A fitted model's guesses for possibly hypothetical materials:

With ML-DFT (r2SCAN), we obtain for the dilute limit of O doping in Ni a solution energy E_sol (elemental solute reference) of 0.30 eV. With ML-DFT (r2SCAN), we obtain for Pb6SiO8 in F-43m a high-frequency dielectric constant ε∞ (r2SCAN) of 4.87. With ML-hybrid DFT (HSE06), we obtain for a-Sb9Te91 (remark: a learned potential made the glass) an estimated Eg (without band tails) of 1.06 eV. Calculations on monolayer PbI2 on Pd(110) with ML-r²SCAN+rVV10 with HSE06 band edges (remark: this method failed a lab check) yield an Ec − EF at the interface of 0.88 eV. With ML-r²SCAN+U, we obtain for V3HoO6 in P-421m (remark: 4f levels left out) an estimated bandgap energy of 0.92 eV. With ML-DFT (r2SCAN), we obtain for Li2Sr2B10O19H2 in C2 a bulk modulus K of 100 GPa. Calculations on CrAgGeS3 in P21/m with ML-r²SCAN+rVV10 yield a conduction-band effective mass of 1.74 m0. Calculations on CuAl2-type FeGe2 with ML-DFT (PBEsol) yield a room-temperature resistivity of 43.0 μΩ-cm. With ML-DFT (r2SCAN), we obtain for the (102) face of Bi4AgIn3 in I-42m a r²SCAN adsorption energy of H of 0.42 eV. With ML-DFT (r2SCAN), we obtain for Al4Cd2GaCuSe14 in I4/mmm a directionally averaged lattice thermal conductivity κl at 300 K for a monoisotopic composition (Peierls–Boltzmann equation, r2SCAN) of 1.24 W/m-K. With ML-r²SCAN+U and HSE06, we obtain for Cs4Cu6O5 in P63/m a static dielectric constant of 6.8. Calculations on Fe-site Dy in Al₇FeO₁₂ in R3̄, #148 with ML-r²SCAN with HSE06 band edges (remark: further charges may be stable; 4f levels left out) yield an E(+/0) - E_VBM of 0.81 eV.